Machine-learning estimates for possibly hypothetical materials:

We ran ML-r²SCAN+rVV10 on Cmcm Pd3Te2(010) on P63/mmc Ru(0001), fit 3 (remark: this method failed a lab check) and found that its ideal work of separation is 2.9 J m⁻².

When rhombohedral B(10-11) covered by hexagonal NbAu2(10-10), lattice match 4 is calculated with ML-r²SCAN+rVV10 (remark: this method failed a lab check), the ideal work of separation is 4.4 J m⁻².

We ran ML-r²SCAN+rVV10 on I-42m Zr3GeO8(101) on Cmc21 Bi2GeO5(100), fit 2 (remark: this method failed a lab check) and found that its ideal work of separation is 1.7 J m⁻².

When B3 BeTe(110) covered by cubic PbS(111) is calculated with ML-r²SCAN+rVV10 (remark: this method failed a lab check), the ideal work of separation is 0.2 J m⁻².

We ran ML-r²SCAN+rVV10 on cubic SrTe(100) covered by cubic PbSe(100) (remark: this method failed a lab check) and found that its ideal work of separation is 0.6 J m⁻².

We ran ML-r²SCAN+rVV10 on hexagonal InGaO3(10-10) covered by orthorhombic PtGe2(010), lattice match 3 (remark: this method failed a lab check) and found that its ideal work of separation is 1.3 J m⁻².

We ran ML-r²SCAN+rVV10 on hexagonal BaAg5(11-21) covered by orthorhombic Rb2S5(001) (remark: this method failed a lab check) and found that its ideal work of separation is 1.0 J m⁻².

We ran ML-r²SCAN+rVV10 on cubic Rb2O(110) covered by cubic CsCl(110), lattice match 4 (remark: this method failed a lab check) and found that its ideal work of separation is 0.4 J m⁻².

When hexagonal Ta2AlC(0001) covered by hexagonal Zr5Si3(10-11) is calculated with ML-r²SCAN+rVV10 (remark: this method failed a lab check), the ideal work of separation is 4.1 J m⁻².

When Cmc21 Ca3Ti2O7(100) on P63/mmc WSe2(0001) is calculated with ML-r²SCAN+rVV10 (remark: this method failed a lab check), the ideal work of separation is 0.4 J m⁻².

We ran ML-r²SCAN+rVV10 on Fm-3m KCl(100) on Fm-3m K2Se(110), fit 2 (remark: this method failed a lab check) and found that its ideal work of separation is 0.3 J m⁻².

When P-421c Pd4S(001) on I4/mcm Hf2Si(101) is calculated with ML-r²SCAN+rVV10 (remark: this method failed a lab check), the ideal work of separation is 4.9 J m⁻².

When Pnma InSbS3(001) on Fm-3m Li3Sb(111) is calculated with ML-r²SCAN+rVV10 (remark: this method failed a lab check), the ideal work of separation is 0.6 J m⁻².

When monoclinic YTaO4(010) covered by D8m V5Si3(100) is calculated with ML-r²SCAN+rVV10 (remark: this method failed a lab check), the ideal work of separation is 1.8 J m⁻².

We ran ML-r²SCAN+rVV10 on tetragonal Ni3P(110) covered by tetragonal NbTe4(100) (remark: this method failed a lab check) and found that its ideal work of separation is 1.1 J m⁻².

When ε-GaSe(0001) covered by orthorhombic GeF2(101) is calculated with ML-r²SCAN+rVV10 (remark: this method failed a lab check), the ideal work of separation is 0.2 J m⁻².

When orthorhombic perovskite YScO3(100) covered by tetragonal Ca4Sb2O(001), lattice match 3 is calculated with ML-r²SCAN+rVV10 (remark: this method failed a lab check), the ideal work of separation is 0.9 J m⁻².

When F-43m BAs(110) on Fm-3m VH2(111) is calculated with ML-r²SCAN+rVV10 (remark: this method failed a lab check), the ideal work of separation is 1.5 J m⁻².

We ran ML-r²SCAN+rVV10 on tetragonal Zr3GeO8(001) covered by CaCu5-type ThIr5(10-10) (remark: this method failed a lab check) and found that its ideal work of separation is 2.2 J m⁻².

We ran ML-r²SCAN+rVV10 on rhombohedral IrF3(0001) covered by cubic ZnTe(100) (remark: this method failed a lab check) and found that its ideal work of separation is 2.1 J m⁻².

We ran ML-r²SCAN+rVV10 on rhombohedral RbTmS2(10-11) covered by hexagonal WC(10-11), lattice match 2 (remark: this method failed a lab check) and found that its ideal work of separation is 1.0 J m⁻².

When C-type Dy2O3(110) covered by cubic PbTiO3(110) is calculated with ML-r²SCAN+rVV10 (remark: this method failed a lab check), the ideal work of separation is 1.8 J m⁻².

We ran ML-r²SCAN+rVV10 on Pnnm RuP2(101) on C2/c Y2SiO5(11-1) (remark: this method failed a lab check) and found that its ideal work of separation is 1.1 J m⁻².

When R-3m HgIn(01-12) on Fm-3m TaC(100) is calculated with ML-r²SCAN+rVV10 (remark: this method failed a lab check), the ideal work of separation is 1.2 J m⁻².